# ML estimates for materials that may not exist (not calculations)

| Compound | Space group | System | Theory | Remark | Result |
|---|---|---|---|---|---|
| SnTi2O6 | P42/mnm | (221) surface | ML-r2SCAN+rVV10 | - | ionisation energy 7.7 eV |
| YAuGe3 | I4mm | - | ML-r2SCAN | - | ρ(300 K) 34 micro-ohm cm |
| Cr2(OH)3Cl3 | Cm | - | ML-r2SCAN+U | - | estimated energy gap 2.1 eV |
| Y2Zr2Co3RhO12 | Cmmm | - | ML-r2SCAN | - | bulk modulus B_0 190 GPa |
| amorphous Nb75In18Ta7 oxide | - | - | ML-r2SCAN | a learned potential made the glass | ε_s 21 |
| Ba8Sc4Ga4O19 | Cm | - | ML-r2SCAN | - | estimated energy gap 2.9 eV |
| Ca4SbBr5 | C2/m | (20-1) surface | ML-r2SCAN+rVV10 | - | ionisation energy 4.5 eV |
| interface between Zn(0001) and V2C(111) (ζ-Fe2N type) | - | - | ML-r2SCAN+rVV10 | this method failed a lab check | reversible work per unit area to separate the interface into two free surfaces 2.7 J m⁻² |